Machine-learning estimates, not calculations

Crystal, Space group, System, Theory, Migration barrier [eV]
polar orthorhombic HfO2, "Pca21, no. 29", "Ru_i diffusion, q=0", ML-estimated r²SCAN, 1.97
4H-CSi, "P63mc, no. 186", "Ta_i diffusion, q=+4", estimated HSE, 2.16